Estimates from a network trained on simulations (not calculations)

* Co16S32TiZn15 in P-4, F atom occupying a S lattice site: ML-DD-RSH-CAM (remark: further charges may be stable) trap level Et − Ev (1+/0) 1.79 eV
* BiInS3 in Pnma, vanadium atom occupying an In lattice site: ML-DFT-HSE06 (remark: further charges may be stable) trap level Et − Ev (1+/0) 0.54 eV
* Cr5NaSe8 in C2/m, Nd atom occupying a Na lattice site: ML-r²SCAN with HSE06 band edges (remark: further charges may be stable; 4f levels left out) trap level Et − Ev (1+/0) 1.04 eV
* SmH19C24S2O11 in P21, Sm interstitial: ML-r²SCAN with HSE06 band edges (remark: further charges may be stable; 4f levels left out) trap level Et − Ev (1+/0) 2.78 eV
* LaO12Y7 in C2/c, O interstitial: ML-DFT-HSE06 (remark: further charges may be stable) trap level Et − Ev (1+/0) 0.59 eV
* gallium(III) nitride in F-43m, Ga antisite on the N site: ML-DFT-HSE06 (remark: further charges may be stable) trap level Et − Ev (1+/0) 2.19 eV
* Ag3F6Li3O6W2 in R-3, Ni atom occupying a W lattice site: ML-r²SCAN with HSE06 band edges (remark: further charges may be stable) trap level Et − Ev (1+/0) 0.80 eV
* Na2O2Pd in Immm, H interstitial defect: ML-DD-RSH-CAM (remark: further charges may be stable) trap level Et − Ev (1+/0) 2.49 eV
* tricadmium silicate in P4/nmm, In atom occupying a Cd lattice site: ML-DFT-HSE06 (remark: further charges may be stable) trap level Et − Ev (1+/0) 2.53 eV
* AuFO in R-3, Se atom occupying an O lattice site: ML-r²SCAN with HSE06 band edges (remark: further charges may be stable) trap level Et − Ev (1+/0) 0.55 eV
* PbO in Pbcm, La on Pb's site: ML-r²SCAN+rVV10 with HSE06 band edges (remark: further charges may be stable) trap level Et − Ev (1+/0) 3.00 eV
* AgGa5S8 in F-43m, In atom occupying a Ga lattice site: ML-DFT-HSE06 (remark: further charges may be stable) trap level Et − Ev (1+/0) 0.11 eV
* Mg2N3Ta in C2/m, Ga atom occupying a Ta lattice site: ML-DD-RSH-CAM (remark: further charges may be stable) trap level Et − Ev (1+/0) 0.14 eV
* gallium(II) sulfide in P-6m2, Br atom occupying a S lattice site: ML-r²SCAN+rVV10 with HSE06 band edges (remark: further charges may be stable) trap level Et − Ev (1+/0) 1.72 eV
* ordered InAs0.75P0.25 in Pmm2, H interstitial defect: ML-DD-RSH-CAM (remark: further charges may be stable) trap level Et − Ev (1+/0) 0.69 eV
* ordered ZnSe0.25S0.75 in P-43m, Al atom occupying a Zn lattice site: ML-r²SCAN with HSE06 band edges (remark: further charges may be stable) trap level Et − Ev (1+/0) 2.99 eV